{"compound": "Ag2HgGeTeSe3", "space_group": "P1", "method": "ML-HSE06", "predicted band gap [eV]": 0.84}
{"compound": "Ca2AuGe", "space_group": "P4/mbm", "method": "ML-HSE06", "predicted band gap [eV]": 0.00}
{"compound": "monoclinic indium niobium sulfide (InNbS₆)", "space_group": "Cc", "method": "ML-HSE06", "predicted band gap [eV]": 1.85}
{"compound": "trigonal S1 Se3 Th1", "space_group": "P3̄1m", "method": "ML-GW (G0W0@HSE06)", "predicted band gap [eV]": 2.73}
{"compound": "tetragonal potassium calcium cadmium antimonide (K₂CaCdSb₂)", "space_group": "P4̄m2", "method": "ML-HSE06", "predicted band gap [eV]": 1.36}
{"compound": "PdF5", "space_group": "C2/c", "method": "ML-DD-RSH-CAM with spin-orbit coupling", "predicted band gap [eV]": 3.57}
{"compound": "trigonal barium beryllium oxide (Ba₃₅BeO₃₆)", "space_group": "P3m1", "method": "ML-HSE06", "predicted band gap [eV]": 3.46}
{"compound": "cubic Ca4 O8 Pd1 Si1", "space_group": "F4̄3m", "method": "ML-HSE06", "predicted band gap [eV]": 2.07}
{"compound": "LaTaN2", "space_group": "Pnma", "method": "ML-HSE06", "predicted band gap [eV]": 0.00}
{"compound": "orthorhombic Ba2 N1 O3 W1", "space_group": "Immm", "method": "ML-HSE06", "predicted band gap [eV]": 0.00}
{"compound": "MgNiSiO4", "space_group": "P4122", "method": "ML-HSE06", "predicted band gap [eV]": 5.48}
{"compound": "Rb2PbHgF6", "space_group": "Fm-3m", "method": "ML-HSE06", "predicted band gap [eV]": 3.29}